tetragonal CuRuO4 [I-4], (001) surface plane
functional: ML-r2SCAN+U
ionization energy: 7.07 eV

trigonal GaAl8N9 [P3m1], (11-20) surface plane
functional: ML-r2SCAN+rVV10
ionization energy: 5.80 eV

orthorhombic Te2SO7 [Pmn21], (010) surface plane
functional: ML-r2SCAN+rVV10
ionization energy: 8.50 eV

As4O7 [P-1], (110) surface
functional: ML-r2SCAN meta-GGA
ionization energy: 6.68 eV

TaNbO5 [P4/n], (001) surface
functional: ML-r2SCAN meta-GGA
ionization energy: 8.97 eV

Sn15SiS32 [R-3m], (02-21) surface
functional: ML-r2SCAN meta-GGA
ionization energy: 5.93 eV

Sr3ZrSe5 [Pmma], (001) surface
functional: ML-r2SCAN+rVV10
ionization energy: 4.74 eV

BaZnMnTe3 [Cmcm], (131) surface
functional: ML-r2SCAN meta-GGA
ionization energy: 4.67 eV

orthorhombic ScSCl [Pmmn], (001) surface plane
functional: ML-r2SCAN+D4
ionization energy: 7.13 eV

triclinic C11H20N2O3 [P1], (001) surface plane
functional: ML-r2SCAN+rVV10
ionization energy: 5.23 eV

SrMg5O6 [C2/m], (151) surface
functional: ML-r2SCAN meta-GGA
ionization energy: 4.44 eV

SnCdTeO6 [P-31c], (0001) surface
functional: ML-r2SCAN+rVV10
ionization energy: 7.43 eV

triclinic Ag3CaSbO5 [P-1], (21-1) surface plane
functional: ML-r2SCAN meta-GGA
ionization energy: 5.31 eV

rhombohedral Bi2SSe2 [R-3m], (0001) surface plane
functional: ML-r2SCAN+rVV10
ionization energy: 6.15 eV

NaNi3AlO5 [C2/m], (151) surface
functional: ML-r2SCAN+U
ionization energy: 4.79 eV

Ba3H5Br [Cmcm], (110) surface
functional: ML-r2SCAN meta-GGA
ionization energy: 4.65 eV

rhombohedral LiYO2 [R-3m], (0001) surface plane
functional: ML-r2SCAN meta-GGA
ionization energy: 4.73 eV

tetragonal Sr2Mg2As2O [I4/mmm], (001) surface plane
functional: ML-r2SCAN meta-GGA
ionization energy: 2.74 eV

orthorhombic ScRhGeO5 [Pbam], (201) surface plane
functional: ML-r2SCAN meta-GGA
ionization energy: 5.39 eV

triclinic GeS3 [P1], (1-10) surface plane
functional: ML-r2SCAN+rVV10
ionization energy: 6.07 eV

cubic Ti3InGe3N9 [Pn-3], (110) surface plane
functional: ML-r2SCAN+rVV10
ionization energy: 5.51 eV

tetragonal PdFeSbO6 [P42nm], (110) surface plane
functional: ML-r2SCAN+U
ionization energy: 7.26 eV

tetragonal CrOF [P42/m], (100) surface plane
functional: ML-r2SCAN+U
ionization energy: 6.59 eV

hexagonal SrLaSi4N7 [P63mc], (10-10) surface plane
functional: ML-r2SCAN meta-GGA
ionization energy: 4.18 eV

orthorhombic RbSrBi [Pnma], (210) surface plane
functional: ML-r2SCAN+rVV10
ionization energy: 3.26 eV

orthorhombic ZrO2 [Pbca], (211) surface plane
functional: ML-r2SCAN meta-GGA
ionization energy: 6.89 eV

orthorhombic ZnBeSe2 [Pmn21], (100) surface plane
functional: ML-r2SCAN meta-GGA
ionization energy: 6.12 eV

tetragonal HfSiO4 [I41/amd], (110) surface plane
functional: ML-r2SCAN+rVV10
ionization energy: 8.04 eV

tetragonal Sr3Dy2O6 [I4/mmm], (001) surface plane
functional: ML-r2SCAN meta-GGA
remark: 4f levels left out
ionization energy: 4.56 eV

trigonal Pd2TiO6 [P-31m], (0001) surface plane
functional: ML-r2SCAN meta-GGA
ionization energy: 7.86 eV

orthorhombic InSBr [Pca21], (100) surface plane
functional: ML-r2SCAN+rVV10
ionization energy: 7.12 eV

cubic Ba2SmSbO6 [Fm-3m], (311) surface plane
functional: ML-r2SCAN meta-GGA
remark: 4f levels left out
ionization energy: 4.32 eV